ML estimates for materials that may not exist (not calculations):

compound; symmetry; method; mean linear thermal expansion coefficient at room temperature from r2SCAN [ppm/K]
Mn₄Si₂C; Pm3̄m; ML-r2SCAN, quasi-harmonic to first order; 10.9